Estimates, from a fitted model

For each compound: ML-estimated specific electrical resistance [μΩ cm]; ML-estimated formation enthalpy [eV per atom]
La7Fe3 is 261 -0.01
Cr4N is 85 -0.22
ZrGa12 is 31.5 -0.20
Sm(Sb3Ru)4 [Im-3, no. 204] is 357 -0.34
Mo0.64Pt0.36 is 55 -0.24
ZrNi5Ga3 is 95 -0.51
GdGa9Ni2 is 33.5 -0.41
Ge3MoPt2 is 113 -0.37
HfP is 52 -1.4
LuBeTaH2 is 40.7 -0.40
Zr3Pd4 [Immm, no. 71] is 125 -0.76
Mg0.85Pb0.15 is 31.4 -0.09
Ti2Be2SnC2 is 39.3 -0.57
ZrMnGe is 161 -0.68
GdNiAsO is 860 -1.9
RbEu(FeP)4 [P4/mmm, no. 123] is 119 -0.73
Be2Hf [P6_3/mmc, no. 194] is 30.1 -0.27
Mn3Sn2S2 is 273 -0.51
NaNiP is 67 -0.54